fcc Cu(100) on cubic GaSb(100)
functional: ML-r²SCAN+rVV10 with HSE06 band edges
remark: this method failed a lab check
electron injection barrier: 0.61 eV

In0.125Al0.375Ga0.5As–Zn0.0625Cd0.9375S0.9375Se0.0625 heterointerface on a (001) InP substrate
functional: ML-HSE06 with spin–orbit coupling
remark: this method failed a lab check
valence band lineup (In0.125Al0.375Ga0.5As measured from Zn0.0625Cd0.9375S0.9375Se0.0625): 1.26 eV

Ba2CdO4 [Fd-3m]
functional: ML-r2SCAN meta-GGA
heat of formation: -1.85 eV/atom

Pt(111)/CoSi(001)
functional: ML-r²SCAN+rVV10
remark: this method failed a lab check
ideal work of separation (W_sep): 4.11 J/m²

P4/nmm SrHCl(001) on P4/nmm PrOI(001)
functional: ML-r²SCAN+rVV10 with HSE06 band edges
remark: 4f levels left out
valence band lineup (SrHCl measured from PrOI): -0.03 eV

Mo2Ir5Pd [Amm2]
functional: ML-r2SCAN meta-GGA
elastic shear modulus: 166 GPa

ZnIn2SnO6 [Ibca], Li on Zn's site
functional: an ML model of the study of a defect (r²SCAN, against HSE06's band edges)
remark: further charges may be stable
mid-gap defect formation energy in the most favourable chemical-potential limit: 1.42 eV

largely disordered BeZr on amorphous ZrO2
functional: ML-r2SCAN meta-GGA
remark: a learned potential made the glass; this method failed a lab check
effective work function: 3.61 eV

amorphous Zr17.9La16.1Ta1.8O64.3
functional: ML-r²SCAN+rVV10
remark: a learned potential made the glass
modulus of elasticity in tension: 105 GPa

(001) NbBO4 surface [I41/a], from the bulk band edges
functional: ML-r2SCAN meta-GGA
ionization potential: 7.93 eV

La8Ti7PtO27 [P21/c]
functional: ML-r2SCAN meta-GGA
total (electronic + ionic) dielectric constant: 63.4

NaLi2Fe3F15 [Pm]
functional: ML-r2SCAN meta-GGA
me*: 7.9 m0

CuZn(110)/AlF3(11−20)
functional: ML-r²SCAN+rVV10 with HSE06 band edges
electron injection barrier: 1.70 eV

CuGaTeSe [Cc], substitutional phosphorus on the tellurium site (PTe), at the defect's most favorable μ limit
functional: ML-r²SCAN+rVV10 with HSE06 band edges
remark: further charges may be stable
defect formation enthalpy with the Fermi energy at midgap: 0.38 eV

CdAl2Se4 [I-4]
functional: ML-G0W0 with spin-orbit coupling
estimated E_gap: 3.57 eV

BaGaFe2Al2 [P-3m1]
functional: ML-r²SCAN+rVV10
elastic shear modulus: 38.5 GPa